Compound; Symmetry; Case; Functional; Result
Sr9La4Zr3Fe2O27; P-3m1; -; ML-r2SCAN+U; plasma energy ħω_p 0.74 eV
Mo; Im-3m; dilute Au solute; ML-r²SCAN; solution energy relative to the elemental solute 1.25 eV